Surrogate-model predictions

compound & case & theory & remark & result \\
\hline
4H-SiC & complex of an O atom occupying a C site and Sb at a Si site & ML-predicted HSE06 & shallow levels aren't counted & +2/+1 charge-state transition energy above the VBM 0.92 eV \\
polar orthorhombic HfO2 & Fe_Hf bound to a nearest-neighbour Hf vacancy with charge -5 & ML-HSE06 & - & long-range migration barrier 2.43 eV \\
GaN & interstitial P [+1], wurtzite & ML-estimated HSE06 & - & activation energy for migration 1.39 eV \\